These calculated values have been blurred a little, so none is exact

approximate HSE06 hybrid DFT gives N on O's site next to interstitial H in HfO2 (Pca21) a pairing energy ((N_O-H_i)^{0} from N_O^{-} + H_i^{+}, energy cost of separating the pair) of 1.13 eV.